Properties predicted by machine learning for possibly hypothetical materials (not simulated directly).

Within ML-r2SCAN with HSE06 band edges, the v(O) defect in monoclinic Ga7LaO12 in No. 15 (remark: further charges may be stable) is found to have an acceptor ionization energy (0/1−) of 4.50 eV.